- W(110) on Ta-ended TaN(10−12) (tungsten carbide structure): ML-r2SCAN+rVV10 (remark: this method failed a lab check) work of separation 4.79 J/m²
- Ru(0001) on Ti-ended Ti2SC(0001) (211 MAX structure): ML-r2SCAN+rVV10 (remark: this method failed a lab check) work of separation 5.41 J/m²